Surrogate-model predictions

compound	space group	case	theory	result
SiC	F-43m	+1 state of N_Si bound to a nearest-neighbour Si vacancy, 3C	ML-predicted r2SCAN	long-range migration barrier 6.98 eV
ZnTe	F-43m	Cr in interstitial configuration, q = +3, zinc-blende	surrogate r2SCAN	migration energy 1.13 eV
ZnSe	F-43m	In_int(+3), zinc-blende	surrogate HSE06	rate-limiting migration barrier 1.28 eV
ZrO2	-	Ag on interstitial sites in charge state +2, tetragonal	estimated r2SCAN	kinetic barrier to long-range diffusion 1.96 eV
CdTe	-	-2 state of Cu_Cd + V_Cd complex, zinc-blende	estimated HSE06	activation energy for migration 1.33 eV
Al2O3	C2/m	interstitial W atom with charge +1, θ-phase	ML-predicted r2SCAN	migration energy 0.86 eV